* B1 MgO (100) grown on orthorhombic SrZnF4 (110): ML-r2SCAN+rVV10 (remark: this method failed a lab check) interfacial work of separation 0.97 J m-2
* hexagonal WS2 (0001) grown on hexagonal BeO (0001)A: ML-r2SCAN+rVV10 (remark: this method failed a lab check) interfacial work of separation 0.43 J m-2